Surrogate-model predictions for known or invented materials:

Crystal & Symmetry & Method & Remark & κ_L,min [W m⁻¹ K⁻¹] \\
\hline
SrYGe2 & Fmm2, orthorhombic & ML-DFT (r2SCAN) & probably metallic, and in good metals electrons carry most of the heat & 0.669 \\